Note: every value here is a machine-learned estimate of the named method's result; none was calculated or measured. Some random noise has been added.

This section concerns Hf(0001) on baddeleyite-type HfO$_2$(111) with 7.5e14 atoms/cm² of O trapped beneath the film (remark: not checked against measurements), whose relaxed separation work in ML-estimated DFT-r2SCAN is about 1.6 J/m².
According to ML-estimated r2SCAN+rVV10, the work of adhesion (energy per area to part the interface into relaxed surfaces, leaving the impurity where the energy is lower) for an interface holding Zr at an areal density of 11.3 nm^-2 between Sr(111) and Ta-terminated Ta$_2$N(10-11) (remark: this method has passed no lab check, and failed one on pairs that react) equals about 1.7 J/m².
Method: ML-estimated r2SCAN+rVV10; property: impurity-modified work of separation; structure: a film of Sn(100) on MoO$_2$(010) with 3/4 ML of P at the interface (remark: this method has passed no lab check, and failed one on pairs that react); value: 0.55 J/m².
Entry for Pd(111) in contact with polar orthorhombic hafnia-type HfO$_2$(210) across an interface containing 10.5 O atoms per square nanometre (remark: this method failed a lab check: a work of adhesion's change between two substrates): ML-estimated r2SCAN+rVV10 relaxed work of separation = 0.95 J/m².
At the ML-estimated DFT-r2SCAN level, the relaxed separation work for a film of Pt(111) on LiNbO$_3$(11-20) with Cl at 6.1 atoms per nm² at the interface (remark: not checked against measurements) is 0.1 J/m².
The ML-estimated r2SCAN+rVV10 relaxed work of separation for the Mg(0001)/LiF(110) interface with 7.7 B atoms per square nanometre (remark: this method failed a lab check: a work of adhesion's change between two substrates) is 0.49 J/m².
Question: For a film of Pb(111) on Nb-terminated NbB$_2$(0001) with S at an areal density of 4.0 nm^-2 at the interface (remark: not checked against measurements), what is the relaxed separation energy per unit area in ML-estimated DFT-r2SCAN? Answer: 0.7 J/m².
Turning to B-terminated ZrB$_2$(0001) coated with RuAl(110), with S at a dose of 1.3e15 cm^-2 at the boundary (remark: this method has passed no lab check, and failed one on pairs that react), the ML-estimated r2SCAN+rVV10 interfacial work of separation amounts to 1.4 J/m².
ML-estimated DFT-r2SCAN interfacial work of separation for the Nb(110)/BaO-terminated BaTiO$_3$(001) junction incorporating F impurities at 1.4e15 cm⁻² (remark: not checked against measurements): about 0.85 J/m².
Turning to the Au(111)/WO$_3$(001) stack with 0.20 ML of H between the layers (remark: not checked against measurements), the ML-estimated DFT-r2SCAN interfacial work of separation amounts to 0.1 J/m².
